Rough figures, taken from calculations and perturbed at random

When Sc_Hf-Cuᵢ in monoclinic HfO₂ (space group P2₁/c) is calculated with approximate hybrid DFT (HSE06), the transition level above valence band (0/-2) is 4.85 eV.